Estimated by a model fitted to DFT

estimated r2SCAN+rVV10 run on ScNi₂ (111) (Fd3̄m)/Pm (0001) (P6₃/mmc) finished: ideal work of separation = 3.24 J/m^2
estimated r2SCAN+rVV10 run on Sn (100) on top of shcherbinaite-type V₂O₅ (001) (remark: this method failed a lab check: a work of adhesion's change between two substrates) finished: ideal work of separation = 0.65 J/m^2
estimated r2SCAN+rVV10 run on Au (111) on top of BN (110) (zinc blende type) (remark: this method failed its lab check) finished: ideal work of separation = 0.73 J/m^2
estimated r2SCAN+rVV10 run on Pnma PtSi(101) on P63/mcm Hf5Al3N(10-10) finished: ideal work of separation = 3.43 J/m^2
estimated r2SCAN+rVV10 run on Cu₆Sn₅ (100) (C2/c)/LaOF (100) (P4/nmm) (remark: this method failed a lab check: work of separation) finished: ideal work of separation = 0.83 J/m^2
estimated r2SCAN+rVV10 run on Pd (100) (Fm3̄m)/W (100) (Pm3̄n) finished: ideal work of separation = 5.26 J/m^2
estimated r2SCAN+rVV10 run on Ce (001) on top of molybdenum disilicide-type WSi₂ (001) (remark: this method has passed no lab check, and failed one on pairs that react) finished: ideal work of separation = 3.47 J/m^2
estimated r2SCAN+rVV10 run on MnIr (110) (P4/mmm)/B₆O (011̄2) (R3̄m) (remark: this method failed a lab check: work of separation) finished: ideal work of separation = 3.63 J/m^2
estimated r2SCAN+rVV10 run on P6422 TaSi2(0001) on I-42m Cu2CdSnS4(001) (remark: this method failed a lab check: work of separation) finished: ideal work of separation = 1.69 J/m^2
estimated r2SCAN+rVV10 run on Ac (100) (Fm3̄m)/CaF₂ (110) (Fm3̄m) (remark: this method failed a lab check: work of separation) finished: ideal work of separation = 0.67 J/m^2
estimated r2SCAN+rVV10 run on Li (110) (Im3̄m)/SrGd₂O₄ (001) (Pnma) (remark: this method failed a lab check: work of separation) finished: ideal work of separation = 1.2 J/m^2
estimated r2SCAN+rVV10 run on Pt₂Si (100) (I4/mmm)/CsPbCl₃ (100) (Pm3̄m) (remark: this method failed a lab check: work of separation) finished: ideal work of separation = 0.67 J/m^2
estimated r2SCAN+rVV10 run on SrF₂ (111) (Fm3̄m)/BeS (110) (F4̄3m) finished: ideal work of separation = 0.8 J/m^2
estimated r2SCAN+rVV10 run on NiAs (101̄1) (P6₃/mmc)/Fe (110) (Im3̄m) finished: ideal work of separation = 3.55 J/m^2
estimated r2SCAN+rVV10 run on MgS (100) (Fm3̄m)/Ca₃Ti₂O₇ (100) (Cmc2₁) finished: ideal work of separation = 1.63 J/m^2
estimated r2SCAN+rVV10 run on Mg (101̄1) (P6₃/mmc)/Ca₃WO₆ (101̄) (P2₁/c) (remark: this method failed a lab check: work of separation) finished: ideal work of separation = 1.35 J/m^2